Ni3Mo in Immm / ML-DFT (r2SCAN) / room-temperature resistivity 15.6 uOhm cm